Crystal & Symmetry & Case & Theory & Remark & Result \\
\hline
monolayer HfS2 on Cr(100) & - & - & ML-r2SCAN+rVV10 & - & unrelaxed work of separation 3.32 J/m² \\
junction between β-Al₀.₅In₀.₅GaO₃ and β-Sc₀.₇₅Ga₁.₂₅O₃, coherently strained to (001)-oriented β-Al₁.₅In₀.₅O₃ & - & - & an ML model of a dielectric-dependent hybrid+SOC & this method failed a lab check & electron barrier from the first layer into the second 0.79 eV \\
Nb₂N (niobium subnitride) & P2 & - & ML-r2SCAN & - & mean linear thermal expansion at 300 K 5.0 ppm/K \\
Ba₂Ti₃O₈ & C2/m & - & ML-QSGW & - & predicted band gap 5.94 eV \\
crystalline RuTaN₂ gate electrode on a-HfO₂, with 4.5 O/nm² at the interface & - & - & ML-r2SCAN & a learned potential made the glass; this method failed a lab check & effective work function 4.93 eV \\
Ce4C2I2Br3 & C2/m & - & ML-r2SCAN+rVV10 & - & shear modulus 15.2 GPa \\
BaBiBS₄ & C2/m & point defect Tm_Bi, in the growth limit that most favours this defect & ML-r2SCAN with HSE06 band edges & further charges may be stable & formation energy with Fermi level in mid gap 0.47 eV \\
Na₂PtS₃ & C2/m & point defect V_S⁰, S-rich conditions & ML-r2SCAN+rVV10 & - & defect formation energy 1.96 eV \\
ScInGe2As2O10 & P1 & (011) surface, from the bulk band edges & ML-r2SCAN+U & - & ionization energy 7.04 eV \\
RbInW₂O₈ & P3̄m1 & - & ML-r2SCAN+U & without LO-TO splitting & top optical phonon 1028 cm-1 \\
TiRu3Pb2Br16N5O6 & P2/c & - & ML-r2SCAN+U & - & bulk modulus 14.4 GPa \\
Cu₂MgSe₂ & Pnnm & - & ML-r2SCAN & - & predicted band gap 0.66 eV \\
YZrNi₂₁B₆ & Cm & - & ML-r2SCAN & - & bulk modulus 219 GPa \\
Y₅Si₃ on AlGaN₂(0001) & - & - & ML-r2SCAN & - & interface energy 0.23 J/m² \\
monolayer MoSe2 on Ir(111) & - & - & ML-r2SCAN+rVV10 with HSE06 band edges & this method failed a lab check & electron barrier 0.90 eV \\
P21/c SrNb2O6(101) on R-3m KErTe2(10-14) & - & - & ML-r2SCAN+rVV10 & this method failed a lab check & work of separation 0.73 J/m² \\
Pt₆Ge₃O₂ & C2/m & migration of the O interstitial, path: the easiest & ML-r2SCAN on a learned potential's paths & - & migration barrier 1.18 eV \\
TlLiNp₂S₄ & Cmcm & - & ML-r2SCAN & - & mean electron mass 0.68 m_e \\
As₃₈Ge₁₅Sb₁₁Se₃₆ glass & - & - & ML-r2SCAN+D3 & a learned potential made the glass & formation energy -0.02 eV/atom \\
rhombohedral LiTaO₃(112̄0)/tetragonal HfO₂(001) junction & - & - & ML-r2SCAN+rVV10 & this method failed a lab check & work of separation 2.85 J/m² \\
H2CdO5 & P-1 & - & ML-r2SCAN+U & - & mean electron mass 5.3 m_e \\
CaSmHf₃N₅ & R3m & - & ML-r2SCAN & - & bulk modulus 208 GPa \\
tetragonal IrO₂(100)/rhombohedral SrZrN₂(101̄4) junction & - & - & ML-r2SCAN+rVV10 & this method failed a lab check & work of separation 1.90 J/m² \\
Sr₄Ru₂O₉ & P321 & - & ML-r2SCAN & - & hole mass 24.7 m_e \\